Surrogate-model predictions

OsAl2(001) (I4/mmm) with a Ca2V2O7(100) (P-1) overlayer by estimated r2SCAN+rVV10 -> separation work 2.39 J/m2